Machine-learning estimates, not calculations

## cubic SrMg(110) with a monoclinic Nb2Se3(10-1) overlayer
ML-estimated r2SCAN+rVV10 results
work of separation: 1.28 J/m²

## rhombohedral InBO3(10-11) with a cubic Rb2S(111) overlayer
ML-estimated r2SCAN+rVV10 results
work of separation: 1.15 J/m²

## C15 YPt2(110) with a cubic Co2MnSi(110) overlayer
ML-estimated r2SCAN+rVV10 results
work of separation: 3.35 J/m²

## trigonal Cs2PtC2(10-10) with a cubic Fe3O4(111) overlayer
ML-estimated r2SCAN+rVV10 results
remark: this method failed a lab check: work of separation
work of separation: 0.93 J/m²

## tetragonal PbTiO3(100) with a tetragonal BaCu2O2(001) overlayer
ML-estimated r2SCAN+rVV10 results
work of separation: 2.48 J/m²

## rhombohedral KSmS2(0001) with a cubic LaPb3(111) overlayer
ML-estimated r2SCAN+rVV10 results
remark: this method failed a lab check: work of separation
work of separation: 0.26 J/m²

## ε-GaSe(0001) with a tetragonal MnGa(001) overlayer
ML-estimated r2SCAN+rVV10 results
remark: this method failed a lab check: work of separation
work of separation: 0.98 J/m²

## orthorhombic CaZrO3(100) with a hexagonal WC(10-11) overlayer
ML-estimated r2SCAN+rVV10 results
remark: this method failed a lab check: work of separation
work of separation: 2.1 J/m²